Q: What does ML-r2SCAN+rVV10 give for melt-quenched amorphous Al20.2Zr11.7Si4.8O63.3 (remark: a learned potential made the glass)?
A: The gravimetric density is 3.90 g/cm3.